Estimated by a model fitted to DFT

## 2H-MoS2 [P63/mmc, hexagonal], defect pair of a boron dopant on a molybdenum site and a carbon dopant on a sulfur site
ML-predicted HSE06 results
binding energy (Fermi energy at the conduction band edge, energy released on pairing): -0.42 eV

## monoclinic Ga2O3, defect pair of an arsenic dopant on a gallium site and a rhenium dopant on a gallium site
ML-estimated HSE06 results
binding energy ((As(Ga)-Re(Ga))•••• formed from As(Ga)•• + Re(Ga)••, energy released on pairing): -1.28 eV

## wurtzite BeO [P63mc], Li on Be's site next to interstitial Cr
surrogate HSE06 results
binding energy (Fermi energy at the conduction band edge, energy released on pairing): -0.8 eV

## sapphire (Al2O3), defect pair of a magnesium dopant on an aluminum site and an antimony dopant on an aluminum site
ML-HSE06 results
binding energy ((Mg(Al)-Sb(Al))′ formed from Mg(Al)′ + Sb(Al)×, energy released on pairing): 0.16 eV

## zincite (ZnO), defect pair of a lithium dopant on a zinc site and an antimony dopant on a zinc site
ML-HSE06 results
binding energy ((Li(Zn)-Sb(Zn))× formed from Li(Zn)′ + Sb(Zn)•, energy released on pairing): 0.63 eV

## sinoite (Si2N2O), defect pair of an indium dopant on a silicon site and a nitrogen antisite on the oxygen site
surrogate HSE06 results
binding energy (Fermi energy at the valence band edge, energy released on pairing): 1.91 eV

## 4H-SiC, defect pair of an interstitial sodium atom and an interstitial oxygen atom
ML-predicted HSE06 results
binding energy ((Na(i)-O(i))• formed from Na(i)• + O(i)×, energy released on pairing): 0.73 eV

## wurtzite GaN [P63mc], Be on Ga's site next to interstitial Ga
ML-HSE06 results
binding energy (Fermi energy at mid-gap, energy released on pairing): 4.18 eV